Estimates, from a fitted model

For each compound: ML-estimated linear thermal expansion coefficient [×10⁻⁶ K⁻¹]; ML-estimated Debye temperature [K]; ML-estimated volume per atom [Å³]; ML-estimated polycrystalline Young's modulus [gigapascals]; ML-estimated formation enthalpy [eV/atom]
Mg3Si9B35.8O0.2C is 5.1 995 9.9 283 -0.15
Ti3Si0.56Sn0.44C2 is 9.3 691 12.6 303 -0.88
Sc0.6Al0.4N is 7.7 807 10.5 348 -1.90
W0.95V0.05 is 4.8 381 15.6 389 -0.01
Mg0.1Fe1.9N0.658C0.262 is 14.1 455 10.0 202 -0.07
V2Cr2O11 is 16.9 364 13.7 58 -1.89
MnCoGeO4 [Pnma] is 9.0 472 11.5 134 -1.85
ScCoSb [F-43m] is 11.7 352 18.5 152 -0.75
Li0.94Na0.06I is 56.2 195 28 28.0 -1.41
Li0.51Cd0.49 is 35.4 227 18.4 40.6 -0.29
Ba0.98Sr0.02LiF2.8O0.1 is 27.6 400 13.0 102 -3.77
Sr3TiRuO7 is 10.7 451 13.1 175 -2.85
AlSn2HO6 [P-1] is 6.3 532 10.5 214 -2.18
Zn23Fe23Pt54 is 12.4 276 14.2 194 -0.42
V0.23Ti0.69Sb0.92O4 is 6.2 545 11.6 211 -2.29
TaI5 is 31.1 99.3 39 18.3 -0.47